Surrogate-model predictions

We ran ML-HSE06 on phosphorus on the silicon site beside gallium replacing a silicon atom in beta-Si3N4 (space group P63/m) (remark: shallow levels aren't counted) and found that its position of the 0/-2 level above the VBM is 4.54 eV.

When N on Ge's site next to vanadium (V, which isn't a vacancy) on Ge's site in zinc-blende SiGe (space group F-43m) (an ordered alloy) is calculated with ML-HSE06 (remark: shallow levels aren't counted), the (-/2-) defect level above the top of the valence band is 1.01 eV.

We ran ML-predicted HSE06 on a complex of a vacancy on the boron site and a sodium interstitial in hexagonal BN (remark: shallow levels aren't counted) and found that its +1/0 charge-state transition energy above the VBM is 0.01 eV.

When the first-neighbour pair formed by Sc occupying one Ga site and the Ca-on-Ga substitution in wurtzite GaN is calculated with ML-predicted HSE06 (remark: shallow levels aren't counted), the transition level above valence band (+1/0) is 0.07 eV.

We ran surrogate HSE06 on the nearest-neighbour pair of a vacancy left by a missing Zr atom and As on the O sublattice in monoclinic ZrO2 (remark: shallow levels aren't counted) and found that its transition level above valence band (+5/+3) is 0.98 eV.

We ran ML-predicted HSE06 on the Al_Si-Pt_C complex in 4H-SiC (remark: shallow levels aren't counted) and found that its 0/-1 level, VBM-referenced is 2.13 eV.

When Re substituting for Be and F occupying one O site on neighbouring sites in wurtzite BeO is calculated with surrogate HSE06 (remark: shallow levels aren't counted), the +2/+1 level, VBM-referenced is 4.96 eV.

We ran surrogate HSE06 on the As_Sc-Cd_Sc complex in cubic Sc2O3 (space group Ia-3) (remark: shallow levels aren't counted) and found that its +1/-1 ionization level above the VBM is 3.16 eV.

When La on Al's site next to a vacancy of Al in wurtzite AlN is calculated with ML-estimated HSE06 (remark: shallow levels aren't counted), the -1/-2 charge-state transition energy above the VBM is 2.53 eV.

We ran ML-HSE06 on In occupying one Si site in the first coordination shell of substitutional Ge on the Si site in zircon, ZrSiO4 (remark: shallow levels aren't counted) and found that its thermodynamic charge transition level (0/-1) from the valence band is 0.74 eV.

When the Li_Al substitutional defect immediately neighbouring a single Al vacancy in α-Al2O3 is calculated with surrogate HSE06 (remark: shallow levels aren't counted), the ε(-1/-2) − E_V is 1.84 eV.

We ran estimated HSE06 on interstitial Ni beside interstitial Cr in silicon (remark: shallow levels aren't counted) and found that its E(+1/0) − E_VBM is 1.06 eV.

When a nearest-neighbor pair of Si on the Sr site and a Se_O substitution in tetragonal SrTiO3 (space group I4/mcm) is calculated with surrogate HSE06 (remark: shallow levels aren't counted), the ε(+6/+4) referenced to the valence band edge is 0.89 eV.

We ran surrogate HSE06 on an interstitial Be atom in the first coordination shell of substitutional Mo on the Hf site in monoclinic HfO2 (space group P21/c) (remark: shallow levels aren't counted) and found that its transition level above valence band (-1/-2) is 5.28 eV.

When the La_Sn substitutional defect immediately neighbouring Sn at a site normally held by O in tetragonal rutile SnO2 is calculated with ML-predicted HSE06 (remark: shallow levels aren't counted), the 0/-1 thermodynamic level (from VBM) is 2.8 eV.

We ran surrogate HSE06 on C on Si's site next to Re on Si's site in alpha-quartz SiO2 (space group P3221) (remark: shallow levels aren't counted) and found that its ε(+1/0) referenced to the valence band edge is 4.2 eV.